- cubic BaS(100)/orthorhombic Ag3Sn(100) interface, coincidence cell 3: ML-r2SCAN+rVV10 (remark: this method failed a lab check) work of separation (WoS) 0.67 J/m^2
- cubic ScN(100) with a rhombohedral Ga3PO7(11-20) overlayer: ML-r2SCAN+rVV10 with HSE06 band edges valence-band edge of Ga3PO7 above that of ScN -2.94 eV
- yttrium carbodiimide (Y2(CN2)3) (R-3c), Rh_N: ML-HSE06 (remark: further charges may be stable) (+/0) defect level above the top of the valence band 2.03 eV
- PbHfO3/Ba0.5Ca0.5Zr0.25Hf0.75O3 on PrScO3(001): an ML model of a dielectric-dependent hybrid + SOC (remark: this method failed a lab check) conduction-band edge of Ba0.5Ca0.5Zr0.25Hf0.75O3 above that of PbHfO3 1.29 eV
- Pnma Mg2SiO4(010) on Fm-3m SrTe(100): ML-r2SCAN+rVV10 with HSE06 band edges valence-band edge of Mg2SiO4 above that of SrTe -3.28 eV
- 70.5TiO2·15.6Al2O3·13.9SnO2 glass: ML-r2SCAN+rVV10 (remark: a learned potential made the glass) ΔE_form -3.10 eV/atom
- Ag2CdSnS4 (I-42m), interchange of one Ag atom and one Cd atom, charge: 0: ML-r2SCAN+rVV10 ΔE for site exchange of a nearby atom pair 0.20 eV
- MgHfF6 (Fm-3m): ML-HSE06 ion-clamped dielectric constant 1.88
- RbSnO(AsO4) (P1), neutral v_O, oxygen chemical potential at its upper limit: ML-HSE06 defect formation enthalpy ΔHf 2.18 eV
- B5Pr11O24 (P1): ML-r2SCAN formation energy from the elements -3.42 eV/atom
- AgMg2AlTe4 (I-4), temperature: 300: ML-r2SCAN lattice contribution to the thermal conductivity at room temperature (directional average, single isotope per element, r2SCAN + BTE) 3.05 W m-1 K-1
- Si0.62Al0.38O0.707N0.736 glass: ML-r2SCAN+rVV10 (remark: a learned potential made the glass) Young's modulus of elasticity 180 GPa
- interface between largely disordered Al3Zn and amorphous Al2O3: ML-r2SCAN (remark: a learned potential made the glass; this method failed a lab check) effective work function 3.60 eV
- Sr2PtIrO6 (C2/m): ML-r2SCAN and HSE06 static εr 16.3
- As32Te18Se50 glass: ML-r2SCAN+rVV10 (remark: a learned potential made the glass) ΔE_form 0.01 eV/atom
- Y6PuSe5 (C2/m), (010) facet: ML-r2SCAN workfunction 2.79 eV
- Ge18Si9Se33S40 glass: ML-r2SCAN+D3 (remark: a learned potential made the glass) predicted band gap Eg excluding band-tail states 2.14 eV
- Pd2CuZn6 (P6/mmm), (10-13) surface: ML-r2SCAN surface energy per unit area 1.22 J/m^2
- PbFCl-type NdSF(001) with a tetragonal Nd2O2Te(103) overlayer, coincidence cell 2: ML-r2SCAN+rVV10 with HSE06 band edges (remark: 4f levels left out) valence-band edge of Nd2O2Te above that of NdSF 1.41 eV
- Fr2AgBiF6 (Fm-3m): ML-r2SCAN me* 0.83 m_e
- Pt(001)/OsB2(110) (ruthenium diboride type) interface: ML-r2SCAN+rVV10 (remark: this method failed a lab check) interfacial cleavage energy 4.46 J/m^2
- CoGe4N6 (P-3m1): ML-r2SCAN B0 120 GPa
- orthorhombic tantalum(V) nitride: ML-r2SCAN+rVV10 predicted energy band gap 1.54 eV
- amorphous Si0.8Nb0.2O2.1 on InP: ML-r2SCAN with hybrid band edges (remark: a learned potential made the glass; this method failed a lab check) conduction-band edge of Si0.8Nb0.2O2.1 above that of InP 2.76 eV
- ScRu2Sb (Fm-3m), (210) surface: ML-r2SCAN workfunction 3.67 eV
- MnAl3Ge (Imm2): ML-r2SCAN ωp 2.82 eV
- interface of K0.5Na0.5Nb0.75Sb0.25O3 with KNb0.5Sb0.5O3 on a (001) La0.5Y0.5Ga0.25Sc0.75O3 substrate: an ML model of a dielectric-dependent hybrid + SOC (remark: this method failed a lab check) valence-band edge of K0.5Na0.5Nb0.75Sb0.25O3 above that of KNb0.5Sb0.5O3 0.19 eV
- La2MgSnO6 (R-3), (11-23) surface: an ML model of the study of adsorption in HSE06+D4 (starting from r2SCAN+rVV10's structures) ΔE_ads(CO) at the HSE06-D4 level -0.83 eV
- Zr6ZnMoO5 (C2/m): ML-r2SCAN formation energy from the elements -2.19 eV/atom
- Co60Y14Si8P18 glass: ML-r2SCAN (remark: a learned potential made the glass; the modulus is about 15% above a fully relaxed glass's) Young's modulus of elasticity 137 GPa
- Cs4(O2)6Br (Im-3): ML-r2SCAN hole effective mass mh* 3.5 m_e
- CsLaPd4Si4 (P4/mmm): ML-PBEsol intrinsic resistivity at 300 K 29.3 micro-ohm cm